Estimates, from a fitted model

For each compound: ML-estimated formation enthalpy [eV per atom]; ML-estimated thermal conductivity [W/(m K)]; ML-estimated atomic volume [Å³]; ML-estimated Debye temperature [K]
Cs2F6KYb -3.6 1.42 20.3 240
Be3CdSb4Te14 -0.22 0.70 31.0 160
GeO4Ti -2.6 4.97 10.06 680
CoNi2P10O28 -2.2 3.86 12.36 510
AsCa2H6I3O6 -1.5 1.05 16.20 240
CaGa5La9O22 -3.3 2.35 15.33 400
P0.9Se0.1N1.02 -0.18 11.3 14.39 500
FOSm -4.2 4.87 14.15 390
H6O7SZn -1.3 1.20 9.04 390
CsCl3 -1.2 0.55 32.5 130
ordered Mg0.25Hg0.75 -0.16 46.9 21.6 110
I6SiTl2 -0.54 0.343 38.9 100
ZrTi2O6 -3.4 3.50 10.95 620
Pc BiO6PPb2 -1.7 0.97 15.61 230
Cu3LaMn2O7 -1.8 2.64 11.29 420
Cu12Sb4Se13 -0.25 0.65 21.0 170